Predictions of a model fitted to DFT for possibly hypothetical materials

La₄VNSe₆ (#186), 300 K | ML-r2SCAN | isotopically pure κ_ph: 0.7 W/(m K)
MgCl₂(0001) on TaON(100) | ML-r²SCAN+rVV10 with HSE06 band edges | ΔE_v (MgCl₂ relative to TaON): -1.3 eV
In₂Te₂Se(130) slab (#44), from the bulk band edges | ML-r²SCAN+rVV10 | ionization energy: 6.0 eV
a-Al₂₂Te₄₂Se₃₆ | ML-r²SCAN+rVV10 (remark: a learned potential made the glass) | formation energy per atom (E_form): -0.3 eV atom⁻¹